Properties predicted by machine learning for possibly hypothetical materials

ML-r2SCAN+rVV10 predicts that P-3m1 ZrSe2(0001) on Aea2 Si2CN4(100) (remark: this method failed a lab check) has a work per unit area to separate the interface into two free surfaces of 0.26 J m-2.
ML-r2SCAN gives GeW18S35 (space group P3m1, #156) (temperature: 300) an isotropic average of the lattice thermal conductivity tensor at 300 K without isotopic disorder (phonon Boltzmann equation, r2SCAN meta-GGA) of 42 W m-1 K-1.
ML-HSE06 gives SrSn(TeO4)2 (space group P-3) an ion-clamped dielectric constant of 3.57.
ML-r2SCAN predicts that the a-HfSiO4–crystalline W3HfN4 interface, with 7 interfacial O atoms per nm² (remark: a learned potential made the glass) has a rigid work of separation of 2.65 J m-2.
ML-r2SCAN gives InP (100) covered by TiNi3 an interfacial energy of 0.67 J m-2.
ML-r2SCAN gives VCrB4 (space group Pbam, #55) an estimated band gap of 0.00 eV.
ML-r2SCAN predicts that the (0 2 1) face of PrAlO3 (praseodymium aluminate) (space group Pnma, #62) (remark: 4f levels left out) has a VBM depth below vacuum of 6.54 eV.
ML-r2SCAN predicts that SrAgAs (space group P3m1) has an electrical resistivity at 300 K of 51 μΩ cm.
ML-r2SCAN gives Ga2Nb4O13 (space group C2/m) an ion-clamped dielectric constant of 4.61.
ML-r2SCAN predicts that La2Pt7PdP3 (space group I-4m2, #119) has a modulus of rigidity (G) of 53 GPa.
ML-r2SCAN gives AlGa2H3F12 (space group Pm, #6) a bulk modulus B_0 of 44.0 GPa.
ML-r2SCAN gives Ru with Ti in solid solution (800 K) a grain-boundary segregation free energy ΔG_seg of -0.28 eV.
ML-r2SCAN gives La2Ti18Ga3Cu (space group P4mm, #99) a ħω_p of 1.97 eV.
ML-r2SCAN predicts that ZrSc2TiC2 (space group P6_3/mmc, #194) has an estimated band gap of 0.00 eV.
ML-r2SCAN+rVV10 gives cubic LaAlO3 (110) on top of tetragonal Ca4P2O (001) (remark: this method failed a lab check) a work per unit area to separate the interface into two free surfaces of 0.89 J m-2.
ML-r2SCAN+rVV10 predicts that KRbLi2Ce2Cl12 (space group C2) has a hole effective mass m_p* of 11.5 mₑ.
ML-r2SCAN+rVV10 gives Cs2RbGe2Br7 (space group C2/m, #12) an estimated band gap of 1.27 eV.
ML-r2SCAN gives 6H-SiC (0001) covered by ZrNi2Si2 an interfacial energy of 1.74 J m-2.
ML-r2SCAN predicts that AlGaSb2 (110) covered by GdSi has an interfacial energy of 0.17 J m-2.
ML-r2SCAN gives the a-HfO2–WSi3 interface, with 2 interfacial O atoms per nm² (remark: a learned potential made the glass) a rigid work of separation of 2.49 J m-2.
ML-r2SCAN gives the (110) surface of LaCu2Al2 (space group I4/mmm) a work function of 3.69 eV.
ML-r2SCAN gives the (110) surface of Sc3RuGa3 (space group C2/m) a surface formation energy of 1.41 J m-2.
ML-r2SCAN+rVV10 gives amorphous Hf69Pd24Al7 oxynitride with 45% N (remark: a learned potential made the glass) a density of 9.00 g/cm3.
ML-r2SCAN+rVV10 gives K5H9S4 (space group Cmc2_1, #36) a bulk modulus B_0 of 15.4 GPa.
ML-r2SCAN+rVV10 predicts that bilayer PtI4 (remark: this method failed a lab check) has an energy per unit area required to separate the layers of 0.267 J m-2.
ML-r2SCAN with HSE06 band edges gives a N-on-O substitution (N_O) in Ge(TeO3)2 (space group P2_1/c, #14) (remark: further charges may be stable) an ε(0/1-) − E_v of 2.20 eV.
ML-r2SCAN gives the (1 1 0) face of MgAs2Se6 (space group C2/c, #15) a VBM depth below vacuum of 5.72 eV.
ML-r2SCAN+U gives Ba2YCrO6 (space group C2/m, #12) an estimated band gap of 0.21 eV.
ML-r2SCAN predicts that Rh on amorphous ZrO2 (remark: a learned potential made the glass) has a rigid work of separation of 1.76 J m-2.
ML-r2SCAN+rVV10 gives paired Ge-on-Se and Se-on-Ge antisites in GeSe (germanium selenide) (space group P-3m1, #164) (charge: 0) a close anti-site pair energy of 1.82 eV.
ML-r2SCAN predicts that (Al2O3)0.471(Ta2O5)0.21(HfO2)0.319 glass (remark: a learned potential made the glass) has a zero-frequency dielectric constant of 13.0.
ML-r2SCAN+rVV10 with HSE06 band edges gives a tetragonal TiAlN2 (001) [rock salt (100)] contact to monoclinic B4C (010) (remark: this method failed a lab check) an electron injection barrier of 2.28 eV.